Rough figures, taken from calculations and perturbed at random

- c-Si, nearest-neighbor pair of a S atom occupying a Si site and In on the Si site: approximate HSE06 ε(+1/0) measured down from the conduction band edge 0.1 eV
- rhombohedral LaAlO3, vacancy on the La site paired with a H atom at an interstitial site: approximate HSE06 (remark: the host may rearrange around v_La–H_i(+1); the host may rearrange around v_La–H_i(0)) +1/0 transition level relative to the CBM (downward) 4.58 eV
- bixbyite Y2O3, Hf substituting for Y paired with a single O vacancy at nearest-neighbour distance: approximate HSE06 0/-1 transition level relative to the CBM (downward) 0.21 eV
- zircon, ZrSiO4, nearest-neighbor pair of interstitial H and P in place of one Si atom: approximate HSE06 transition level below conduction band (+2/0) 1.77 eV
- β-Si3N4, Ge_Si-V_Si complex: approximate HSE06 (remark: Ge_Si–v_Si can rearrange into a lower defect) CBM-referenced depth of ε(-1/-2) 4.01 eV
- α-quartz SiO2, gallium in place of one silicon atom paired with a copper atom at an interstitial site: approximate HSE06 transition level below conduction band (+1/0) 4.9 eV